- K0.5Na0.5SbO3–SrHfO3 heterointerface, coherently strained to (001)-oriented BiScO3: an ML model of a dielectric-dependent hybrid + spin-orbit coupling (remark: this method failed a lab check) valence band step from SrHfO3 to K0.5Na0.5SbO3 -0.1 eV
- BaSe2O6 in No. 63, missing O atom (VO), Δμ at the growth limit of lowest defect ΔHf: ML-r2SCAN with HSE06 band edges (remark: further charges may be stable) defect formation energy at mid-gap 0.7 eV